A fitted model's guesses for materials that may not exist:

Task: estimate the ML-HSE06 on a learned potential's paths result for interstitial antimony (Sb_i) diffusion in La8Si5Sb [I-4, no. 82] (ion charge: 2, path: the easiest).
Answer: migration barrier 0.8 eV

Q: What does ML-r2SCAN on a learned potential's paths give for V_Au migration in intermetallic In4Au5 [I4/mmm, no. 139] (path: the easiest)?
A: The migration barrier is 0.5 eV.

Task: estimate the ML-HSE06 on a learned potential's paths result for V_Ge migration in SiGeTe2 [P4/mmm, no. 123] (ion charge: 2, path: the easiest).
Answer: migration barrier 1.2 eV

Q: What does ML-r2SCAN on a learned potential's paths give for interstitial cesium (Cs_i) diffusion in CsSmP2S6 [P21, no. 4] (ion charge: 1, path: the easiest)?
A: The migration barrier is 0.4 eV.

Task: estimate the ML-HSE06 on a learned potential's paths result for Cu migration by the interstitial mechanism in Cu2PbSiS4 [Pmn21] (charge: 1, path: the easiest).
Answer: migration barrier 0.2 eV

Q: What does ML-r2SCAN on a learned potential's paths give for V_Co migration in SrCoRuSi2 (strontium cobalt ruthenium silicide) [I-4m2, no. 119] (path: the easiest)?
A: The migration barrier is 2.5 eV.

Task: estimate the ML-r2SCAN on a learned potential's paths result for interstitial hafnium (Hf_i) diffusion in intermetallic Hf3Al [P63/mmc, no. 194] (path: the easiest).
Answer: migration barrier 0.5 eV

Task: estimate the ML-r2SCAN on a learned potential's paths result for V_Zn migration in Zn4Te3S [P31c, no. 159] (ion charge: 2, path: the easiest).
Answer: migration barrier 1.0 eV

Q: What does ML-HSE06 on a learned potential's paths give for V_O migration in Be7NiO8 (beryllium nickel oxide) [C2, no. 5] (ion charge: -2, path: the easiest)?
A: The migration barrier is 2.2 eV.

Q: What does ML-r2SCAN on a learned potential's paths give for V_Zn migration in Cu2ZnO3 (copper zinc oxide) [Pmmn, no. 59] (ion charge: 2, path: the easiest)?
A: The migration barrier is 1.0 eV.

Task: estimate the ML-r2SCAN on a learned potential's paths result for interstitial palladium (Pd_i) diffusion in intermetallic La2ZrPd9 [P4/mmm, no. 123] (path: the easiest).
Answer: migration barrier 0.4 eV

Q: What does ML-r2SCAN on a learned potential's paths give for interstitial aluminum (Al_i) diffusion in intermetallic CaIr2Al9 [P6/mmm, no. 191] (path: the easiest)?
A: The migration barrier is 0.8 eV.